{"compound": "BaMgSe2", "space_group": "R-3m", "system": "at 300 K", "method": "ML-r²SCAN", "constant-volume volumetric heat capacity ρc_v [MJ/(m³ K)]": 1.44}
{"compound": "Ba₂HgTe₃", "space_group": "Pnma", "system": "at T = 300 K", "method": "ML-r²SCAN+rVV10", "constant-volume volumetric heat capacity ρc_v [MJ/(m³ K)]": 1.10}
{"compound": "CaV2(PO4)3", "space_group": "C2", "system": "at 300 K", "method": "ML-r²SCAN+U", "constant-volume volumetric heat capacity ρc_v [MJ/(m³ K)]": 2.25}
{"compound": "MgZn₂Cl₆", "space_group": "C2", "system": "at T = 300 K", "method": "ML-r²SCAN", "constant-volume volumetric heat capacity ρc_v [MJ/(m³ K)]": 1.54}
{"compound": "Na4Al4Zn4Se3S9", "space_group": "Cm", "system": "at 300 K", "method": "ML-r²SCAN", "constant-volume volumetric heat capacity ρc_v [MJ/(m³ K)]": 1.66}
{"compound": "CsKBa6Ru4O18", "space_group": "C2/c", "system": "at 300 K", "method": "ML-r²SCAN", "constant-volume volumetric heat capacity ρc_v [MJ/(m³ K)]": 2.09}
{"compound": "YAg₃PdO₄", "space_group": "R3", "system": "at T = 300 K", "method": "ML-r²SCAN+rVV10", "constant-volume volumetric heat capacity ρc_v [MJ/(m³ K)]": 2.49}
{"compound": "Ag₂CdSnTe₄", "space_group": "I4̄2m", "system": "at T = 300 K", "method": "ML-r²SCAN+rVV10", "constant-volume volumetric heat capacity ρc_v [MJ/(m³ K)]": 1.21}
{"compound": "Sr₇As₂Se₂O₂", "space_group": "Pbcn", "system": "at T = 300 K", "method": "ML-r²SCAN+U", "constant-volume volumetric heat capacity ρc_v [MJ/(m³ K)]": 1.45}
{"compound": "CoGd₂SnO₆", "space_group": "R3", "system": "at T = 300 K", "method": "ML-r²SCAN+U", "constant-volume volumetric heat capacity ρc_v [MJ/(m³ K)]": 2.60}
{"compound": "CaNi3Ag2Ge4F18", "space_group": "P21/c", "system": "at 300 K", "method": "ML-r²SCAN+U", "constant-volume volumetric heat capacity ρc_v [MJ/(m³ K)]": 2.54}
{"compound": "CsYbO₂", "space_group": "P6₃/mmc", "system": "at T = 300 K", "method": "ML-r²SCAN+rVV10", "constant-volume volumetric heat capacity ρc_v [MJ/(m³ K)]": 2.07}
{"compound": "Lu₂BaSe₄", "space_group": "Fd3̄m", "system": "at T = 300 K", "method": "ML-r²SCAN+rVV10", "constant-volume volumetric heat capacity ρc_v [MJ/(m³ K)]": 1.28}
{"compound": "Na₂HfF₆ (sodium hexafluorohafnate)", "space_group": "P6̄2m", "system": "at T = 300 K", "method": "ML-r²SCAN", "constant-volume volumetric heat capacity ρc_v [MJ/(m³ K)]": 2.99}
{"compound": "CaVO₂(PO₄)", "space_group": "P2₁/c", "system": "at T = 300 K", "method": "ML-r²SCAN", "constant-volume volumetric heat capacity ρc_v [MJ/(m³ K)]": 2.34}
{"compound": "CsTmSiS₄", "space_group": "P2₁2₁2₁", "system": "at T = 300 K", "method": "ML-r²SCAN+rVV10", "constant-volume volumetric heat capacity ρc_v [MJ/(m³ K)]": 1.40}